| compound | space group | system | functional | remark | result |
|---|---|---|---|---|---|
| C7H12I3AgNO | #2 | - | ML-r2SCAN+rVV10 | - | hole effective mass m_p* 3.18 mₑ |
| IrLa6O12 | #148 | - | ML-DFT (r2SCAN) | without LO-TO splitting | ω_max(Γ) 663 cm⁻¹ |
| CeTlNa2I6 | #146 | - | ML-r2SCAN+rVV10 | - | ΔH_f -1.38 eV/atom |
| Ir12AgMn3 | #221 | V_Ir× defect, Ir-rich | ML-DFT (r2SCAN) | - | ΔE_f 1.54 eV |
| Sr3SiO5 | #140 | - | ML-G0W0 with spin-orbit coupling | - | estimated E_g 6.48 eV |
| SbTe4IrXe | #160 | - | ML-hybrid DFT (HSE06) | - | estimated E_g 0.68 eV |
| Zn4CdTe5 | #82 | (100) face | ML-DFT (r2SCAN) | - | valence band maximum below the vacuum level 5.44 eV |
| Hf2Al2Ca2O9 | #60 | N_O defect | ML-hybrid DFT (HSE06) | further charges may be stable | (1+/0) CTL above the VBM 1.60 eV |